Estimates, from a fitted model

Columns: ML-estimated Young's modulus [GPa]; ML-estimated volume per atom [Å³/atom]; ML-estimated thermal conductivity [W/(m K)]; ML-estimated formation enthalpy [eV/atom]
copper antimony ditelluride = 50, 27, 3.47, -0.13
La0.743Fe3.17Co0.83Sb12 = 136, 22, 1.48, -0.20
Ga1.98Co0.02O3 = 223, 10.4, 11.9, -2.25
AlZn4GaO7 (P63/mmc) = 160, 11.1, 13.3, -2.23
Y2Co2Si2C = 191, 15.6, 7.4, -0.73
NiCo2Si = 209, 10.8, 31.1, -0.37
Zr6Bi2P = 144, 22, 6.3, -0.77
ZnN2 = 99, 12.8, 7.4, 0.12
LaO2 = 162, 15.0, 6.0, -3.27
Eu2Mn3 = 64, 22, 2.45, -0.09
CeCr2MnO6 = 217, 10.9, 3.64, -2.72
Os0.87Ta0.13B2 (P6/mmm) = 442, 9.1, 26.3, -0.30
In0.667Yb0.667Lu0.667Ge0.25Si1.75O7 = 191, 12.3, 3.96, -3.15
Al2.55Ga0.45Si4 = 115, 18.3, 17.3, -0.02
CaFe2N2 = 150, 12.2, 8.0, -0.64
SrSc2Se4 = 80, 24, 1.85, -2.04
La16Se7 = 66, 31, 6.6, -1.34
Ni0.2Au0.8 = 105, 15.7, 101, 0.03
Ti2AlC0.35N0.65 = 291, 13.2, 27.3, -1.06
Hf4Sc6C7N3 (Fm-3m) = 348, 12.5, 15.8, -1.30
RuTeS = 239, 18.1, 10.2, -0.53
Ti0.54Nb0.022Ta0.198V0.24C = 481, 10.3, 19.3, -0.82
FeHfNb (Im-3m) = 161, 16.8, 12.2, -0.20
TiHf4CIn4 = 164, 19.5, 16.1, -0.52